Machine-learning estimates for real and hypothetical materials (not calculations)

crystal; symmetry; system; method; remark; transition level ε(0/1−) measured from the VBM [eV]
K2HfSeS2; Cmcm; vacancy on the selenium sublattice; ML-r2SCAN+rVV10 with HSE06 band edges; further charges may be stable; 2.87
HfRhSb; F-43m; vacancy on the antimony sublattice; ML-DD-RSH-CAM; further charges may be stable; 0.74
ScWN3; P2_1/m; chromium atom occupying a scandium lattice site; ML-DFT-HSE06; further charges may be stable; 2.21
MgMo3S4; P-1; vacancy on the sulfur sublattice; ML-DFT-HSE06; further charges may be stable; 1.43
LiAlGe; F-43m; Mg on Al's site; ML-r2SCAN with HSE06 band edges; further charges may be stable; 0.02
SrSiO3; P-1; lithium atom occupying a strontium lattice site; ML-r2SCAN with HSE06 band edges; further charges may be stable; 1.65
LaSbO4; C2/c; lead atom occupying a lanthanum lattice site; ML-DFT-HSE06; further charges may be stable; 1.36
ordered In0.25Al0.75N; Cm; vacancy on the aluminum sublattice; ML-r2SCAN with HSE06 band edges; further charges may be stable; 1.39